Compound & Space group & Functional & Result \\
\hline
Sr2Ni(GaO3)2 & C2/m & ML-r2SCAN+rVV10 & estimated electronic band gap 2.26 eV \\
BaLaY2Al2 & P-6m2, No. 187 & ML-r²SCAN & intrinsic resistivity at 300 K 122 μΩ·cm \\